# Predictions of a model fitted to DFT for known or invented materials

| compound | space group | method | density [g/cm^3] |
|---|---|---|---|
| Bi₂SnTi₃O₁₂ | P2₁2₁2 | ML-r²SCAN+rVV10 | 6.68 |
| Li2CdSiSe4 | P21 | ML-r²SCAN+rVV10 | 4.12 |
| Ga₆Cd₂S₁₁ | C2 | ML-r2SCAN | 3.88 |
| Ti₂Cr₂DyCa₃O₁₂ | Pm | ML-r2SCAN | 5.21 |
| Sc3Ru2Ir | P4/mmm | ML-r2SCAN | 8.99 |
| EuCe₂Li₃B₃₀ | Imm2 | ML-r2SCAN | 3.70 |
| Pt₄NiY₂Si₃ | P4̄m2 | ML-r2SCAN | 10.9 |
| B12H14SeN3 | P-43m | ML-r²SCAN+rVV10 | 1.56 |